# Properties predicted by machine learning for known or invented materials

crystal & symmetry & method & resistivity times mean free path along best axis [×10⁻¹⁶ Ω m²] \\
\hline
monoclinic Hf2Ag7Sb3Te2 & Pm & ML-DFT (r2SCAN) & 46.7 \\